Neural-network predictions for known or invented materials (not simulated directly)

With ML-r²SCAN, we obtain for amorphous SiO2/HfO2 with an oxide layer of P, at 3.6×10¹⁴ cations/cm² (remark: a learned potential made the glass; this method failed a lab check; the HfO2 is largely crystalline) a Vth shift of -0.478 V.

With ML-r2SCAN+rVV10, we obtain for a film of BiOI(001) on PbS(100) (remark: this method failed a lab check) an ideal work of separation (W_sep) of 0.30 J/m².

With ML-r2SCAN+rVV10, we obtain for the (100) surface of La3AuPb2V2 (Pmmn) an E_surf of 1.16 J/m².

Calculations on the (11-1) surface of C17H18O (P-1) with ML-r²SCAN yield an E_surf of 0.05 J/m².

Calculations on the Al0.4375Ga0.5625As0.9375Sb0.0625–In0.5Al0.5P heterointerface on a (001) In0.5Al0.5As substrate with ML-HSE06 + SOC (remark: this method failed a lab check) yield a CBO (In0.5Al0.5P relative to Al0.4375Ga0.5625As0.9375Sb0.0625) of -0.02 eV.

With ML-r2SCAN+rVV10, we obtain for Ag2TeS (Cmc2_1) an incompressibility of 50.8 GPa.

Calculations on Ta(110) on a corundum-type Ga2O3(0001) substrate with ML-r2SCAN+rVV10 with HSE06 band edges yield an Ec − EF at the interface of 0.61 eV.

With ML-HSE06, we obtain for GeC2H4F4 (P-1) a predicted energy gap of 6.28 eV.

With ML-r²SCAN, we obtain for LiNdO2 (P21/c) a ΔEf of -3.01 eV per atom.

Calculations on crystalline Zr3PtC4 on amorphous Al2O3 with ML-r²SCAN (remark: a learned potential made the glass; this method failed a lab check) yield a gate electrode EWF of 4.18 eV.

With ML-r2SCAN+rVV10, we obtain for Pmmn CuTe(001) on Pnma Cd2GeAs4(100) (remark: this method failed a lab check) an ideal work of separation (W_sep) of 0.29 J/m².

Calculations on Cu2Ge2SbP3 (P21/c) with ML-r²SCAN yield an incompressibility of 78 GPa.

With ML-r²SCAN, we obtain for the (010) surface of Li9Al3Cd2P10 (Pca2_1) (from the bulk band edges) an E_vac − E_VBM of 3.79 eV.

With ML-HSE06, we obtain for Li3Be6H6N7 (P422) a high-frequency relative permittivity of 3.30.

Calculations on the (100) surface of MgHg4Te5 (I-4m2) (from the bulk band edges) with ML-HSE06 yield an E_vac − E_VBM of 5.37 eV.

Calculations on Rb4Li8YLu3H24 (I4/mmm) with ML-r²SCAN yield a predicted energy gap of 2.70 eV.

Calculations on a-Sb10Te14Se76 (at.%) with ML-r2SCAN+rVV10 (remark: a learned potential made the glass) yield a modulus of elasticity in tension of 15.0 GPa.

Calculations on BaSrV2Cr4O12 (C2/m) with ML-r²SCAN yield a high-frequency relative permittivity of 5.43.

Calculations on Sr3GaN3 (P6_3/m) with ML-r²SCAN yield an ε_elec from r2SCAN of 5.96.

With ML-HSE06, we obtain for Na2U2In9Ga3 (R-3) a predicted energy gap of 0.00 eV.

Calculations on the (010) surface of KEr2Cu3Se5 (Cmcm) with ML-r²SCAN (remark: 4f levels left out) yield an E_vac − E_VBM of 2.67 eV.

Calculations on Cs6AuH5 (C2/m) with ML-r2SCAN and r2SCAN+rVV10 yield an ε(0) of 8.8.

With ML-r²SCAN, we obtain for Rh2HfSi (Cmcm) an incompressibility of 215 GPa.

Calculations on monolayer arsenene on Y(0001) with ML-r2SCAN+rVV10 yield an unrelaxed separation energy per unit area of 4.03 J/m².

With ML-r²SCAN, we obtain for the (010) surface of Mn2Al4Ge5 (P2_1/c) an E_surf of 0.93 J/m².

Calculations on the CdS(10-10)–TaNi2 interface with ML-r²SCAN yield an interfacial energy per unit area (γ_int) of 0.90 J/m².

Calculations on MnCo2PtO (P4/mmm) with ML-r²SCAN yield a ΔEf of -0.58 eV per atom.

With ML-r2SCAN+rVV10 with HSE06 band edges, we obtain for the TaC(100)/MoSi2N4 monolayer junction (remark: this method failed a lab check) an Ec − EF at the interface of 0.01 eV.

With ML-r2SCAN+rVV10 with HSE06 band edges, we obtain for the HfTe2/GaTe monolayer junction (remark: this method failed a lab check) an Ec − EF at the interface of 1.28 eV.

Calculations on the Si(100)–YNi interface with ML-r2SCAN with HSE06 band edges (remark: this method failed a lab check) yield an Ec − EF at the interface of 0.25 eV.

Calculations on a film of a-Hf0.9La0.1O1.95 on Si with ML-r2SCAN with hybrid band edges (remark: a learned potential made the glass; this method failed a lab check) yield a CBO (Hf0.9La0.1O1.95 relative to Si) of 1.59 eV.

With ML-r²SCAN, we obtain for the (001) surface of ZrTi11In2Ga2N6 (Cm) an E_surf of 1.61 J/m².